1. cuprite Cu2O (110)/rhombohedral BiFeO3 (11-20) heterojunction: ML-r2SCAN+rVV10 with HSE06 band edges valence band offset (Cu2O relative to BiFeO3) 1.53 eV
2. TiO2 (100) (P4_2/mnm)/hexagonal MgTe (10-10) heterojunction: ML-r2SCAN+rVV10 with HSE06 band edges valence band offset (TiO2 relative to MgTe) -2.38 eV
3. orthorhombic LaInO3 (001)/orthorhombic FeSe2 (010) heterojunction: ML-r2SCAN+rVV10 with HSE06 band edges valence band offset (LaInO3 relative to FeSe2) -2.18 eV
4. tetragonal ThOS (001)/cubic SrTiO3 (100) heterojunction, lattice match 2: ML-r2SCAN+rVV10 with HSE06 band edges valence band offset (ThOS relative to SrTiO3) -0.07 eV
5. cubic PbSe (110)/cubic ScPtSb (110) heterojunction: ML-r2SCAN+rVV10 with HSE06 band edges valence band offset (PbSe relative to ScPtSb) -1.03 eV
6. SiO2 (101) (P4_12_12)/orthorhombic BaZnF4 (010) heterojunction: ML-r2SCAN+rVV10 with HSE06 band edges valence band offset (SiO2 relative to BaZnF4) 0.37 eV
7. tetragonal AgGaSe2 (101)/rhombohedral Sb2Te2Se (0001) heterojunction: ML-r2SCAN+rVV10 with HSE06 band edges valence band offset (AgGaSe2 relative to Sb2Te2Se) -0.64 eV
8. tetragonal Ba2PbO4 (001)/monoclinic BiO2 (001) heterojunction: ML-r2SCAN+rVV10 with HSE06 band edges valence band offset (Ba2PbO4 relative to BiO2) 0.37 eV